# Machine-learning estimates for known or invented materials (not simulated directly)

[ML-HSE06+SOC] Al0.3125Ga0.6875Sb/In0.4375Ga0.5625As0.0625Sb0.9375 on Ge(001) (remark: this method failed a lab check): conduction band lineup (In0.4375Ga0.5625As0.0625Sb0.9375 measured from Al0.3125Ga0.6875Sb) = -0.2 eV
[ML-r²SCAN] amorphous Hf51Nb25Sc14Zr10 oxide (remark: a learned potential made the glass): εs = 21
[ML-r2SCAN+rVV10] TaK3PoSe3 in #160: me* = 1.4 m_e
[ML-r2SCAN+rVV10] non-crystalline Al0.63Hf0.2Mg0.11Si0.06O0.89N0.46 (remark: a learned potential made the glass): density ρ = 4.8 g cm⁻³
[ML-r²SCAN] AgK2F5 in #15: shear modulus of elasticity = 12 GPa
[ML-r2SCAN+rVV10 with HSE06 band edges] P21/c HfO2(111) on Fm-3m SnTe(110): valence band lineup (HfO2 measured from SnTe) = -3.9 eV
[ML-r²SCAN] ZnLa8CaSi7 in #194: estimated E_gap = 0.0 eV
[ML-r²SCAN] amorphous Co76Hf8Ni8Fe8 (remark: a learned potential made the glass): formation energy per atom (E_form) = 0.0 eV/atom
[ML-r2SCAN+rVV10 with HSE06 band edges] film of Na(110) on rhombohedral trifluoride-structured AlF3(10−10): Schottky barrier Φn = 1.8 eV
[ML-r²SCAN] HgO_x-inserted amorphous SiO2/HfO2 at a cation dose of 3.6×10¹⁴ cm⁻² (remark: a learned potential made the glass; this method failed a lab check; the HfO2 is largely crystalline): Vth change = -0.66 V
[ML-r²SCAN] Rh2CoZr18 in #47: Drude plasma energy ħΩ_p = 2.7 eV
[ML-r²SCAN] Cr-doped Cu at 600 K: Gibbs energy of GB segregation = -0.3 eV
[ML-r2SCAN+rVV10] film of Au(111) on Mo-terminated A15-structured Mo3Si(110) (remark: this method failed a lab check): ideal work of separation (W_sep) = 3.5 J/m^2
[an ML model of a learned potential] non-crystalline Ga9Ge20Si7Te64 (at.%): density ρ = 5.1 g cm⁻³
[ML-r2SCAN+rVV10] AuRb4Br3 in #65: me* = 0.8 m_e
[ML-r2SCAN with HSE06 band edges] PtSn4 on top of GaAs(100) (remark: this method failed a lab check): Schottky barrier Φn = 0.7 eV